1L WSi$_2$N$_4$ contacted by RuO$_2$(110) / ML-r2SCAN+rVV10 / rigid work of separation 0.4 J/m^2
1L PtSe$_2$ contacted by ZrTe$_2$ / ML-r2SCAN+rVV10 / rigid work of separation 0.3 J/m^2
monolayer α-In2Se3 (octahedral In down) on NiSi2(111) / ML-r2SCAN+rVV10 / rigid work of separation 0.8 J/m^2
monolayer PdSe2 on In(101) / ML-r2SCAN+rVV10 / rigid work of separation 0.6 J/m^2
1L GeSe contacted by VSe$_2$ / ML-r2SCAN+rVV10 / rigid work of separation 0.4 J/m^2
1L ZrSe$_2$ contacted by ZrSiTe / ML-r2SCAN+rVV10 / rigid work of separation 0.3 J/m^2
1L WS$_2$ contacted by Ag(110) / ML-r2SCAN+rVV10 / rigid work of separation 0.7 J/m^2
1L WSi$_2$N$_4$ contacted by Ni(111) / ML-r2SCAN+rVV10 / rigid work of separation 0.5 J/m^2